ML-RPBE gives a (100)-oriented surface of Hf2NiGe (space group P2_1/m) a N adsorption energy (RPBE) of -1.60 eV. an ML model of the study of adsorption in HSE06 (starting from r²SCAN's structures) predicts that a (103)-oriented surface of Sc5Ni2Sb (space group I4/mcm) has a H adsorption energy (HSE06) of -1.14 eV. ML-RPBE predicts that a (001)-oriented surface of MgPt5Se (space group P4/mmm) has a H adsorption energy (RPBE) of -0.49 eV. an ML model of the study of adsorption in HSE06 (starting from r²SCAN's structures) predicts that a (301)-oriented surface of Au2InBi (space group Pm) has a HSE06 adsorption energy of CO of -0.14 eV. ML-RPBE predicts that a (01-12)-oriented surface of magnesium scandium selenide (MgSc2Se4) (space group R3m) has an E_ads of CO (RPBE) of -0.52 eV. an ML model of the study of adsorption in HSE06 (starting from r²SCAN+rVV10's structures) gives a (111)-oriented surface of ordered ZnS0.5Se0.5 (space group P-4m2) a HSE06 adsorption energy of CO of -0.28 eV. an ML model of the study of adsorption in HSE06 (starting from r²SCAN's structures) gives a (023)-oriented surface of Fe3PtN (space group Cmcm) an O adsorption energy (HSE06) of -0.26 eV. ML-RPBE predicts that a (041)-oriented surface of Mn2Pd5Ru (space group Pbam) has an E_ads of CO (RPBE) of -1.69 eV. an ML model of the study of adsorption in HSE06 (starting from r²SCAN+rVV10's structures) predicts that a (110)-oriented surface of Ca2Al2O7 (space group Fd-3m) has a HSE06 adsorption energy of CO of -1.58 eV. an ML model of the study of adsorption in HSE06+D4 (starting from r²SCAN's structures) gives the (010) surface of Cd2ZrGeN4 (space group Pmn21) a ΔE_ads(CO) at the HSE06-D4 level of -0.82 eV. an ML model of the study of adsorption in HSE06 (starting from r²SCAN's structures) gives a (100)-oriented surface of Zr5Zn6Ge3O21 (space group C2/m) a C adsorption energy (HSE06) of 4.79 eV. an ML model of the study of adsorption in HSE06 (starting from r²SCAN's structures) gives a (111)-oriented surface of TbZn3 (space group Pm-3m) a S adsorption energy (HSE06) of -2.30 eV. ML-RPBE gives a (100)-oriented surface of SnTaB2 (space group Amm2) an E_ads of OOH (RPBE) of 3.91 eV. an ML model of the study of adsorption in HSE06 (starting from r²SCAN's structures) predicts that a (11-20)-oriented surface of MgAl4 (space group R-3m) has a S adsorption energy (HSE06) of -1.77 eV. ML-RPBE predicts that a (001)-oriented surface of MoNi (space group Pmma) has a H adsorption energy (RPBE) of -0.58 eV. ML-r²SCAN predicts that a (010)-oriented surface of VCrSi4 (space group P2) has an O adsorption energy (r2SCAN) of -1.32 eV.